Neither calculated nor measured, every value below is a machine-learned model's estimate of what the named method would find. Some random noise has been added.

The ML-r2SCAN functional places the relaxed separation energy per unit area for the Rh (111)-on-Hf-terminated SrHfO$_3$ (101) (orthorhombic perovskite type) interface carrying sulfur at a dose of 9.0e14 cm^-2 (remark: not checked against measurements) at 0.30 J/m2.
The entry for an extra hydrogen atom between lattice sites at the plane of contact between Hf$_3$Ge$_2$ and Si (100) (remark: an idealized interface) records the ML-r2SCAN segregation energy (best interface site versus semiconductor bulk, negative values favour pile-up) as -1.1 eV.
With exchange and correlation described by ML-HSE06, the binding energy (positive if they attract) (between neutral defects) for the B-Cr pair (B_i–Cr_i) in ZnSe is 3.1 eV.
Within ML-r2SCAN, the interfacial segregation energy for the Mn_i defect at the plane of contact between AgZn and Si (111) (remark: an idealized interface) comes to -1.0 eV.
As for an overlayer of Ru (0001) on SrF$_2$ (110) (fluorite type) with 3.2e14 magnesium atoms per square centimetre at the buried interface (remark: not checked against measurements), the relaxed work of separation (cost per unit area of detaching the film, with the impurity on the more favourable face) with ML-r2SCAN comes out at 1.4 J/m2.
What does ML-HSE06 give for the binding energy (positive if they attract) (between neutral defects) of Co$_{i}$–Ti$_{i}$ in Ge? 1.4 eV.
The ML-r2SCAN prediction for the interface segregation energy of ZrSi$_2$ on Si (110) with a single platinum interstitial at the interface (remark: an idealized interface) is -2.5 eV.
We consider a single beryllium atom replacing Si at the interface of SiGe (110) with an overlayer of V$_3$Si (A15) (remark: an idealized interface), for which the ML-r2SCAN segregation energy per dopant atom is -1.37 eV.
Note on interstitial molybdenum trapped by the Mg4V complex in diamond cubic Si: trapping energy (energy released when the neutral cluster binds one more neutral interstitial) with ML-HSE06 is 2.4 eV.
In the ML-r2SCAN description of the Ru (0001)/TaN (001) (rock salt structure) boundary decorated with hydrogen at an areal density of 4.2 nm^-2 (remark: not checked against measurements), the work of separation is about 2.6 J/m2.
The value we adopt for the ML-r2SCAN solute segregation energy (energy with the dopant at its preferred interface site less that with it in the semiconductor) of the Pt/Ge (110) interface with tin on the Ge sublattice (remark: an idealized interface) is -0.4 eV.
System: the oxygen interstitial at the boundary between Ge (111) and a film of Zr$_5$Ge$_3$ (remark: an idealized interface); functional: ML-r2SCAN; dopant segregation energy: -1.7 eV.
